Compound, Space group, Functional, Predicted Eg [eV]
Li2B3O4N, I4/m, ML-HSE06, 7.38
BaCaIn2O8, R-3, ML-HSE06, 3.89